Approximate values from a learned model for possibly hypothetical materials

Formula & Space group & Theory & Result \\
\hline
Ba$_2$Ni$_2$Al(201) & P4/mbm & ML-r2SCAN & meta-GGA (r2SCAN) adsorption energy for *S -3.0 eV \\
Ag$_7$Ga(111) & Fm$\bar{3}$m & ML-RPBE & ΔE$_{ads}$(NH$_3$) at the RPBE level -0.2 eV \\